Cmcm ZrSi2(010) on Cmcm ScGe(111); ML-r2SCAN+rVV10 (remark: this method failed a lab check); work of separation (WoS): 2.61 J m-2
(12-32) Sr6Zr7Tc(BO3)14 surface (No. 148); an ML model of the study of adsorption in HSE06+D4 (starting from r2SCAN's structures); E_ads(H) from HSE06+D4: -0.31 eV
(105) NiAl2 surface (No. 139); ML-r²SCAN; work function: 4.38 eV
MgTe(10-10)/cubic HfO2(111); ML-r2SCAN+rVV10 with HSE06 band edges; ΔEv (MgTe relative to HfO2): 2.78 eV
Y2VIr3Ge4 (P-4m2); ML-r²SCAN; estimated Eg: 0.00 eV
amorphous Ni0.36Sb0.01Te0.37Se0.26; ML-r2SCAN with HSE06's shift (remark: a learned potential made the glass; this method failed a lab check); estimated Tauc optical gap: 1.28 eV
amorphous Hf93N7 oxide; ML-r²SCAN (remark: a learned potential made the glass); static k value: 19.1
Nb3Au2 deposited on AlGaN2(000-1); ML-r2SCAN with HSE06 band edges (remark: this method failed a lab check); Schottky barrier height for electrons: 1.96 eV
(10-11) Mg2Co3Si surface (No. 194); ML-r²SCAN; work function: 3.56 eV
Pm-3m SrMg(110) on Pnma GeS(001); ML-r2SCAN+rVV10 with HSE06 band edges (remark: this method failed a lab check); Schottky barrier height for electrons: 0.84 eV
amorphous Sn92Si8 oxide; ML-r²SCAN (remark: a learned potential made the glass); static k value: 14.0
CaYMo2O8 (I4); ML-HSE; electronic part of the relative permittivity (εel): 3.97